A fitted model's guesses for materials that may not exist:

formula & method & interface energy [J m-2] \\
\hline
bismuth/zinc oxide (0001) interface & ML-r2SCAN meta-GGA & 1.0 \\
YGa2 on diamond(111) & ML-r2SCAN meta-GGA & 3.1 \\